Surrogate-model predictions for materials that may not exist (not calculations).

Ca₂SrAs₂ [P3̄m1, trigonal], Cr_As center / ML-r²SCAN with HSE06 band edges (remark: further charges may be stable) / (+/0) level's depth below the conduction band minimum: 1.6 eV
HgBaSe2 [I-42d], La on Ba's site / ML-r²SCAN+rVV10 with HSE06 band edges (remark: further charges may be stable) / (+/0) level's depth below the conduction band minimum: 0.0 eV
calcium zirconium borate [R3̄, rhombohedral], K_B center / ML-DFT-HSE06 (remark: further charges may be stable) / (+/0) level's depth below the conduction band minimum: 4.8 eV
polonium dioxide [Fm3̄m, cubic], F_O center / ML-DFT-HSE06 (remark: further charges may be stable) / (+/0) level's depth below the conduction band minimum: 0.0 eV
spinel Rh₂CdO₄, Rhᵢ center / ML-DFT-HSE06 (remark: further charges may be stable) / (+/0) level's depth below the conduction band minimum: 1.3 eV
chromium trioxide [Ama2, orthorhombic], F_O center / ML-r²SCAN+rVV10 with HSE06 band edges (remark: further charges may be stable) / (+/0) level's depth below the conduction band minimum: 1.9 eV
boron thiophosphate [I222, orthorhombic], Si_B center / ML-r²SCAN+rVV10 with HSE06 band edges (remark: further charges may be stable) / (+/0) level's depth below the conduction band minimum: 0.9 eV
molybdenum trioxide [P2₁/m, monoclinic], Ni_Mo center / ML-DFT-HSE06 (remark: further charges may be stable) / (+/0) level's depth below the conduction band minimum: 2.4 eV